Surrogate-model predictions

surrogate HSE06 predicts that vacancy-assisted diffusion of substitutional Fe on Ti sites in rutile TiO2 (net charge 0) has a migration barrier of 1.86 eV.